Learned estimates of DFT results for real and hypothetical materials

According to ML-r²SCAN, the (123) surface of Nb2SnB2 (Immm) has a work function of 4.3 eV.

According to ML-r²SCAN, the (101) surface of SrRu2P2 (I4/mmm) has a work function of 4.5 eV.

At the ML-r²SCAN level, the V2RuB2 (010) surface (Cmmm) shows a work function of 4.6 eV.

At the ML-r²SCAN level, the MgLa4In4 (10-10) surface (P63/mmc) shows a work function of 3.2 eV.

At the ML-GGA-PBEsol level, the CaMn2B6 (103) surface (Immm) shows a work function of 4.2 eV.

At the ML-r²SCAN level, the Sr2RhIrZn6 (0001) surface (R-3m) shows a work function of 2.6 eV.

According to ML-r²SCAN, the Sc6Ir5S (10-1) surface (C2/m) has a work function of 3.6 eV.

According to ML-r²SCAN+rVV10, the BaTaAl (210) surface (P213) has a work function of 2.9 eV.

According to ML-LDA, the In3Mo4Se8 (0001) surface (R-3m) has a work function of 4.5 eV.

According to ML-LDA, the BaAuSn3 (105) surface (I4mm) has a work function of 3.8 eV.

At the ML-r²SCAN+rVV10 level, the Co14Ni2Pd7Pt (100) surface (P213) shows a work function of 4.7 eV.

At the ML-r²SCAN level, the PdBe2 (331) surface (Fd-3m) shows a work function of 4.6 eV.

At the ML-r²SCAN+rVV10 level, the Nd2GeS (105) surface (I41/amd) shows a work function of 3.4 eV.

According to ML-r²SCAN, the NiGe3Pd5Rh (10-11) surface (R-3) has a work function of 4.7 eV.

At the ML-GGA-PBEsol level, the TiW2 (311) surface (Fd-3m) shows a work function of 4.1 eV.

At the ML-r²SCAN level, the TaAlZn4Cu2Ni2 (100) surface (F-43m) shows a work function of 4.4 eV.

At the ML-r²SCAN level, the (10-10) surface of YbTa6S8 (R-3) shows a work function of 4.3 eV.

According to ML-r²SCAN, the Ca2ZrTaO6 (20-1) surface (C2/m) has a work function of 2.9 eV.

At the ML-r²SCAN level, the Bi4AlGa2 (110) surface (Cmcm) shows a work function of 4.2 eV.

According to ML-r²SCAN+rVV10, the Ba6Pd2Ga (001) surface (Fmmm) has a work function of 2.6 eV.

At the ML-r²SCAN level, the (112) surface of LiCeB10 (P4/mmm) shows a work function of 4.1 eV.

According to ML-GGA-PBEsol, the Os9Ge (121) surface (P4/m) has a work function of 5.3 eV.

At the ML-r²SCAN level, the ScTi3C3N (102) surface (I4mm) shows a work function of 4.0 eV.

According to ML-r²SCAN, the (110) surface of Sc2CoGe (Fm-3m) has a work function of 3.7 eV.

At the ML-r²SCAN+rVV10 level, the CaY2B6Os6 (0001) surface (P3m1) shows a work function of 2.8 eV.

According to ML-r²SCAN, the (11-20) surface of Sr4Al6Ni2IrOs2 (P63/mmc) has a work function of 3.1 eV.

At the ML-r²SCAN level, the La4CoPtAu2 (111) surface (P2/m) shows a work function of 2.9 eV.

According to ML-r²SCAN, the Sr3PtZn3 (100) surface (C2/m) has a work function of 2.6 eV.

According to ML-r²SCAN+rVV10, the Y3Ti2Bi3 (10-10) surface (P63/mcm) has a work function of 3.9 eV.

According to ML-r²SCAN+rVV10, the Al2Ga2C (10-12) surface (P63/mmc) has a work function of 4.2 eV.

According to ML-r²SCAN, the Cu15Ag15GePt (110) surface (Pm) has a work function of 4.4 eV.

According to ML-r²SCAN, the (100) surface of ScAgZn (Fdd2) has a work function of 3.7 eV.